## ZnSe₁₋ₓTeₓ (x = 0.9375)/AlAs₁₋ₓSbₓ (x = 0.9375) heterostructure grown on GaSb(110)
ML-HSE06 with spin–orbit coupling results
remark: this method failed a lab check
conduction band step from ZnSe₀.₀₆₂₅Te₀.₉₃₇₅ to AlAs₀.₀₆₂₅Sb₀.₉₃₇₅: 0.1 eV

## Y3Cu3Sb4 (I-43d), W on Sb's site, in the growth that favours it most
ML-r2SCAN with HSE06 band edges results
remark: further charges may be stable
defect formation energy at mid-gap: 3.9 eV

## Ba3AlPb2O9 (P-3m1)
ML-hybrid DFT (HSE06) results
predicted Eg: 0.0 eV

## tetragonal BaHI(001)/cubic BaSe(100) heterointerface
ML-r2SCAN+rVV10 with HSE06 band edges results
valence band step from BaSe to BaHI: -0.9 eV

## Mn₈Si₂B₃ (Pmmn, #59)
ML-DFT (r2SCAN) results
free-carrier plasma frequency: 1.8 eV

## amorphous silicon tellurium titanium aluminum oxide (Si₀.₆₇Te₀.₁₃Ti₀.₁₁Al₀.₀₉O₁.₉₅₅)
ML-DFT (r2SCAN) results
remark: a learned potential made the glass
total dielectric constant (electronic + ionic): 5.8

## RbCdCl3 (Pnma), V on Cd's site
ML-hybrid DFT (HSE06) results
remark: further charges may be stable
(1+/0) donor level above the valence band: 2.3 eV

## amorphous tantalum silicon lanthanum oxide (Ta₀.₅₂Si₀.₂₈La₀.₂O₂.₁₆)
an ML model of a learned potential results
density: 5.8 g cm⁻³

## amorphous aluminum yttrium silicon oxide (Al₀.₄₇Y₀.₃Si₀.₂₃O₁.₆₁₅)
ML-DFT (r2SCAN) results
remark: a learned potential made the glass
predicted electronic gap counting tail states: 4.4 eV

## Ti₆RhSe₂ (P-62m, #189), single Rh ↔ Se site swap, charge: 0
ML-DFT (r2SCAN) results
close anti-site pair energy: 1.1 eV

## Te₅InAs₄ (R-3m, #166)
ML-DFT (r2SCAN) results
E_f: 0.0 eV atom⁻¹

## cubic Ir(110)/cubic ZnAl₂O₄(110) interface, coincidence cell 2
ML-r2SCAN+rVV10 with HSE06 band edges results
remark: this method failed a lab check
ΦBn: 2.9 eV

## MnFeSi₅ (Imma, #74)
ML-DFT (r2SCAN) results
K0: 173 GPa

## Ba₈Hf₄BeO₁₉ (C2/m, #12)
ML-DFT (r2SCAN) results
r2SCAN electronic dielectric constant: 4.0

## TaCoIr₂ (P4/mmm, #123)
ML-DFT (r2SCAN) results
E_f: -0.5 eV atom⁻¹

## a-Hf₀.₇Ta₀.₃O₂.₁₅/MoS₂ monolayer interface
ML-r2SCAN with hybrid band edges results
remark: a learned potential made the glass; this method failed a lab check
conduction-band offset ΔEc (Hf₀.₇Ta₀.₃O₂.₁₅ relative to MoS₂): 1.8 eV